ML-r2SCAN predicts that Nb2CSe2(10-10) surface [P63mc, no. 186] has a surface energy of 1.16 J m⁻².
ML-r2SCAN+rVV10 gives Na2Ge6O13 [C2/m] a modulus of rigidity of 50 GPa.